Values estimated by a neural network for materials that may not exist (not first-principles results)

[ML-DFT (r2SCAN)] Be8Al8MoSi7N24(10-1) surface (space group No. 1): specific surface energy = 2.21 J/m²
[ML-r²SCAN+U+rVV10] NiO (nickel(II) oxide) (space group No. 15), (100) surface: specific surface energy = 1.23 J/m²
[ML-r²SCAN+rVV10] Ti2Fe9RuO3 (space group Cm), (111) surface: specific surface energy = 2.25 J/m²
[ML-DFT (r2SCAN)] Zr2P3(110) surface (space group No. 206): specific surface energy = 0.97 J/m²
[ML-DFT (r2SCAN)] GaIn4C3(10-10) surface (space group No. 194): specific surface energy = 0.67 J/m²
[ML-DFT (r2SCAN)] NdMg2PO6 (space group R-3), (01-12) surface: specific surface energy = 1.09 J/m²
[ML-DFT (r2SCAN)] TiCrC2(10-12) surface (space group No. 194): specific surface energy = 2.51 J/m²
[ML-r²SCAN+rVV10] Sm6FeZn2(10-10) surface (space group No. 189): specific surface energy = 1.08 J/m²